Within ML-r2SCAN, Na$_{3}$YV$_{2}$O$_{8}$ in P$\bar{3}$m1 is found to have an electron mass (in the ab plane) of 1.5 m_e.

Within ML-r2SCAN+rVV10, Ba$_{3}$BiP in R$\bar{3}$c is found to have an electron mass (in the ab plane) of 0.26 m_e.

Within ML-r2SCAN, CaZnBe$_{2}$H$_{8}$ in P$\bar{3}$ is found to have an electron mass (in the ab plane) of 0.7 m_e.

Within ML-r2SCAN+rVV10, Ba$_{4}$MgSe$_{5}$ in R$\bar{3}$m is found to have an electron mass (in the ab plane) of 0.5 m_e.

Ba$_{3}$SrS$_{7}$ in P4/mmm was studied in ML-r2SCAN+rVV10, where its electron mass (in the ab plane) equals 0.5 m_e.

Sr$_{2}$CrF$_{6}$ in P4$_{2}$/mnm was studied in ML-r2SCAN+U, where its electron mass (in the ab plane) equals 1.2 m_e.

CdSe in R3m was studied in ML-r2SCAN+rVV10, where its electron mass (in the ab plane) equals 0.11 m_e.

CaGe(BTe3)2 in R-3 was studied in ML-r2SCAN, where its electron mass (in the ab plane) equals 0.5 m_e.

YCeO$_{2}$Te in I4mm was studied in ML-r2SCAN, where its electron mass (in the ab plane) equals 2.2 m_e.

Within ML-r2SCAN, NaBa$_{4}$Tl$_{2}$B$_{8}$O$_{18}$Cl$_{3}$ in P4$_{2}$nm is found to have an electron mass (in the ab plane) of 0.9 m_e.

Within ML-r2SCAN, Fr$_{2}$SrThF$_{8}$ in I$\bar{4}$m2 is found to have an electron mass (in the ab plane) of 0.5 m_e.

Within ML-r2SCAN+U+rVV10, CaMn$_{2}$Cl$_{6}$ in P$\bar{3}$1m is found to have an electron mass (in the ab plane) of 3 m_e.

KLi6TaO6 in R-3m was studied in ML-r2SCAN, where its electron mass (in the ab plane) equals 3 m_e.

Within ML-r2SCAN, LaGaTeO6 in P-31c is found to have an electron mass (in the ab plane) of 0.6 m_e.

Rb$_{4}$HgGa$_{2}$ in R$\bar{3}$m was studied in ML-r2SCAN+rVV10, where its electron mass (in the ab plane) equals 0.4 m_e.

Y$_{2}$Cu$_{2}$Sc$_{2}$S$_{3}$Cl$_{8}$ in P6$_{3}$/m was studied in ML-r2SCAN+rVV10, where its electron mass (in the ab plane) equals 4 m_e.